Formula  Space group  Method  Static dielectric constant
tetragonal zinc gallium selenide (ZnGa$_2$Se$_4$)  I$\bar{4}$  ML-DFT-r2SCAN  9.7
monoclinic Ba$_2$Ta$_6$O$_{15}$(SO$_3$)$_2$  C2/m  ML-DFT-r2SCAN  26.6
MnFe2F8  Cmmm  ML-r2SCAN+U and HSE06  8.2
monoclinic hafnium molybdate (HfMo$_2$O$_8$)  Cm  ML-DFT-HSE06  12.6
orthorhombic EuAl$_2$Se$_4$  Cccm  ML-r2SCAN and HSE06  8.9
thoreaulite (SnTa$_2$O$_6$)  -  ML-DFT-r2SCAN  59.6
spinel CaY$_2$S$_4$  -  ML-DFT-r2SCAN  11.4
Ca2CuO2Cl  Cm  ML-DFT-r2SCAN  8.2
cubic Zn$_4$Y$_6$O$_{12}$Se  I$\bar{4}$3m  ML-DFT-r2SCAN  14.9
monoclinic Cs$_4$IrO$_4$  C2/m  ML-r2SCAN and HSE06  9.8
orthorhombic nitrosonium hexafluorophosphate ((NO)(PF$_6$))  P2$_1$2$_1$2$_1$  ML-r2SCAN and r2SCAN+rVV10  4.11
tetragonal CaBi$_2$SiO$_6$  P4$_2$/mnm  ML-DFT-r2SCAN  36.3